Surrogate-model predictions

We ran estimated HSE06 on the Mn_i-Na_i pair in h-BN and found that its binding energy of the neutral pair is 1.85 eV.
We ran surrogate HSE06 on the first-neighbour pair formed by one Li atom in an interstitial position and Al occupying one Si site in 3C-SiC (space group F-43m) and found that its binding energy (positive if they attract) (Al_Si(-1) + Li_i(+1) → Al_Si–Li_i(0)) is 0.66 eV.
We ran surrogate HSE06 on the In_Ga substitutional defect adjacent to one Be atom in an interstitial position in β-Ga2O3 (space group C2/m) and found that its complex binding energy, In_Ga(0) + Be_i(0) → In_Ga–Be_i(0) is 0.19 eV.
We ran ML-HSE06 on the Be_Ga-Te_N pair in wurtzite GaN and found that its binding energy (positive if they attract) (Fermi level at mid-gap) is 1.55 eV.
When an extra, interstitial O atom beside an extra, interstitial C atom in α-Al2O3 is calculated with surrogate HSE06, the binding energy (positive if they attract) (C_i(+2) + O_i(0) → C_i–O_i(+2)) is 1.99 eV.
We ran surrogate HSE06 on B on Hf's site next to N on O's site in monoclinic HfO2 (space group P21/c) and found that its binding energy when E_F lies at the conduction band's bottom is -0.46 eV.
We ran ML-predicted HSE06 on vanadium at an interstitial site next to vanadium at an interstitial site in Si-I and found that its association energy (energy cost of separating the pair) for vanadium_i× + vanadium_i• ⇌ (vanadium_i-vanadium_i)• is 1.26 eV.
We ran estimated HSE06 on a nearest-neighbor pair of Ti at a Zr site and Ge substituting for Hf in Hf0.5Zr0.5O2 in hafnia's polar orthorhombic form, with Hf and Zr in alternate (001) planes (remark: shallow levels aren't counted) and found that its energy of the +2/+1 transition below the conduction band bottom is 5.17 eV.
When Zr on Al's site next to interstitial vanadium (V, which isn't a vacancy) in wurtzite AlN (space group P63mc) is calculated with surrogate HSE06 (remark: shallow levels aren't counted), the (+1/0) defect level above the top of the valence band is 4.16 eV.
When the Ca_Si-C_i pair in β-Si3N4 is calculated with ML-HSE06, the binding energy associated with Ca_Si(-2) + C_i(+1) → Ca_Si–C_i(-1) is 2.16 eV.
When substitutional C on the Si site directly beside a single Be interstitial in alpha-quartz SiO2 (space group P3221) is calculated with ML-HSE06, the binding energy for C_Si(-2) + Be_i(0) → C_Si–Be_i(-2) is 2.77 eV.
When migration of interstitial C in GeO2 (space group P3121) (α-quartz, charge -2) is calculated with surrogate r2SCAN, the energy barrier for diffusion (excluding formation) is 2 eV.
We ran surrogate HSE06 on an extra Be atom between lattice sites as a nearest neighbour of one Li atom in place of a host Sn atom in romarchite (SnO) and found that its energy gain upon Li_Sn(-1) + Be_i(+2) → Li_Sn–Be_i(+1) is 1.11 eV.
We ran ML-estimated HSE06 on the nearest-neighbour pair of one Sr atom in place of a host Ga atom and the V_As defect in zinc-blende GaAs (space group F-43m) and found that its equilibrium binding energy at mid-gap is 1.53 eV.
We ran ML-predicted HSE06 on the F_P-Ga_P complex in ZB InP (remark: shallow levels aren't counted) and found that its +1/0 level relative to the VBM is 0.61 eV.
We ran ML-estimated HSE06 on C at a site normally held by Si next to the Al_Si substitutional defect in zircon-type HfSiO4 and found that its charge-conserving binding energy for Al_Si(-1) + C_Si(0) → Al_Si–C_Si(-1) is 0.24 eV.